{"compound": "Fm-3m ScSb(100) on P63/mmc MnTe(10-12)", "method": "ML-r²SCAN+rVV10 with HSE06 band edges", "remark": "this method failed a lab check", "barrier height ΦBn [eV]": 0.72}
{"compound": "orthorhombic CaSO4(010) covered by β′-TaRu(101)", "method": "ML-r²SCAN+rVV10 with HSE06 band edges", "remark": "this method failed a lab check", "barrier height ΦBn [eV]": 2.96}
{"compound": "trigonal SnS2(0001) covered by tetragonal TiAl(110)", "method": "ML-r²SCAN+rVV10 with HSE06 band edges", "remark": "this method failed a lab check", "barrier height ΦBn [eV]": 0.63}
{"compound": "monoclinic ZrO2(11-1) covered by cubic ScAs(100)", "method": "ML-r²SCAN+rVV10 with HSE06 band edges", "remark": "this method failed a lab check", "barrier height ΦBn [eV]": 1.27}
{"compound": "monoclinic ZrS3(001) covered by cubic LaNi2(111)", "method": "ML-r²SCAN+rVV10 with HSE06 band edges", "remark": "this method failed a lab check", "barrier height ΦBn [eV]": 0.05}
{"compound": "chalcopyrite CuInTe2(110) covered by AlB2-type ThNi2(10-10)", "method": "ML-r²SCAN+rVV10 with HSE06 band edges", "remark": "this method failed a lab check", "barrier height ΦBn [eV]": 0.26}
{"compound": "cubic C(100) covered by β-W(111), lattice match 3", "method": "ML-r²SCAN+rVV10 with HSE06 band edges", "remark": "this method failed a lab check", "barrier height ΦBn [eV]": 4.05}
{"compound": "zinc-blende ZnTe(110) covered by hexagonal SrAg5(10-10)", "method": "ML-r²SCAN+rVV10 with HSE06 band edges", "remark": "this method failed a lab check", "barrier height ΦBn [eV]": 1.14}
{"compound": "cubic BAs(100) covered by hexagonal LiPd(0001)", "method": "ML-r²SCAN+rVV10 with HSE06 band edges", "remark": "this method failed a lab check", "barrier height ΦBn [eV]": 1.44}
{"compound": "rhombohedral SrNiF6(10-10) covered by tetragonal Cr5B3(101)", "method": "ML-r²SCAN+rVV10 with HSE06 band edges", "remark": "this method failed a lab check", "barrier height ΦBn [eV]": 0.48}
{"compound": "monoclinic ZrO2(11-1) covered by monoclinic Nb2Se3(10-1)", "method": "ML-r²SCAN+rVV10 with HSE06 band edges", "remark": "this method failed a lab check", "barrier height ΦBn [eV]": 1.80}
{"compound": "orthorhombic La3TaO7(001) covered by hexagonal TaSi2(10-10)", "method": "ML-r²SCAN+rVV10 with HSE06 band edges", "remark": "this method failed a lab check", "barrier height ΦBn [eV]": 1.36}
{"compound": "tetragonal BaTiO3(100) covered by fcc Cu(110)", "method": "ML-r²SCAN+rVV10 with HSE06 band edges", "remark": "this method failed a lab check", "barrier height ΦBn [eV]": 0.10}
{"compound": "antiperovskite Sr3BiN(110) covered by tetragonal TiH2(112)", "method": "ML-r²SCAN+rVV10 with HSE06 band edges", "remark": "this method failed a lab check", "barrier height ΦBn [eV]": 0.30}
{"compound": "ilmenite-type CaSnO3(0001) covered by orthorhombic TiGe2(010)", "method": "ML-r²SCAN+rVV10 with HSE06 band edges", "remark": "this method failed a lab check", "barrier height ΦBn [eV]": 2.06}
{"compound": "P-6m2 NbN(10-10) on F-43m GaN(110), fit 2", "method": "ML-r²SCAN+rVV10 with HSE06 band edges", "remark": "this method failed a lab check", "barrier height ΦBn [eV]": 1.14}